Machine-learning estimates, not calculations

cubic Ni₃Ge (110)/monoclinic hafnium tritelluride (001) interface / ML-predicted r2SCAN+rVV10 / work of separation 2.01 J/m²